Machine-learning estimates (not simulated directly):

| Formula | Symmetry | System | Functional | Estimated gap at face [eV] |
|---|---|---|---|---|
| Ta2MnI12 (100) surface | P-1 | - | ML-r²SCAN+rVV10 | 1.09 |
| Bi2MgTe3SeO14 (100) surface | C2/c | - | ML-r²SCAN | 3.29 |
| RuAg2O2F4 (010) surface | C2/m | - | ML-r²SCAN+rVV10 | 0.79 |
| La4MnSbO8 | Cmmm | (010) surface | ML-r²SCAN+U | 0.84 |
| Ta2BiAs3S8O5 | Cmc21 | (310) surface | ML-r²SCAN | 1.44 |
| BeMg3Se4 (102) surface | I-42m | - | ML-r²SCAN | 3.33 |
| MgSiO3 | P21/c | (011) surface | ML-r²SCAN | 4.66 |
| CuCeKTe3 (010) surface | Cmcm | - | ML-r²SCAN+rVV10 | 0.47 |
| Hg2N3Cl | C2/c | (110) surface | ML-r²SCAN | 2.21 |
| K3Sc2Cl9 | R-3c | (01-12) surface | ML-r²SCAN+rVV10 | 4.17 |
| Sc2SrSiO6 (102) surface | P-1 | - | ML-r²SCAN | 4.21 |
| ordered Cd0.75Zn0.25S (100) surface | P-43m | - | ML-r²SCAN+rVV10 | 1.75 |
| ZnMnF6 | P-31c | (0001) surface | ML-r²SCAN+U+rVV10 | 2.32 |
| AlBiBa2S5 (010) surface | Cmc21 | - | ML-r²SCAN+rVV10 | 1.70 |
| ZrGe2O6 (110) surface | C2/c | - | ML-r²SCAN | 4.49 |
| Al3BiTe6 (20-21) surface | P622 | - | ML-r²SCAN+rVV10 | 1.12 |
| InLaBaO4 (001) surface | P21/c | - | ML-r²SCAN+U | 2.86 |
| WAlO5 (10-11) surface | P-3 | - | ML-r²SCAN | 1.39 |
| Ga2Mg2TeS4 (0001) surface | P-3m1 | - | ML-r²SCAN+rVV10 | 0.38 |
| GaK3F6 (001) surface | P21/c | - | ML-r²SCAN | 6.49 |
| BeNaAs (10-10) surface | P63/mmc | - | ML-r²SCAN+rVV10 | 1.17 |
| Bi2Fe3ScSe3O18 (001) surface | P4/nmm | - | ML-r²SCAN | 2.04 |
| C4H4ClRbN2O3 (111) surface | P21/c | - | ML-r²SCAN+rVV10 | 3.28 |
| ScInB2O6 (0001) surface | R-3 | - | ML-r²SCAN | 3.09 |
| PdF4 (001) surface | I41/a | - | ML-r²SCAN+U | 1.05 |
| Yb2SrO4 (121) surface | Pnma | - | ML-r²SCAN+rVV10 | 0.45 |
| PdSrF6 (10-10) surface | R-3m | - | ML-r²SCAN+U | 2.03 |
| Ga4SrO7 (110) surface | C2/c | - | ML-r²SCAN | 2.56 |
| Hg3Ga2Rb2Cs2I16 (10-6) surface | P21/c | - | ML-r²SCAN+rVV10 | 1.98 |
| Al2Zn3O6 (321) surface | I4/mmm | - | ML-r²SCAN | 2.00 |
| MgTe (001) surface | I41md | - | ML-r²SCAN+rVV10 | 2.43 |
| Y5O2NS4 (10-1) surface | C2/m | - | ML-r²SCAN | 1.90 |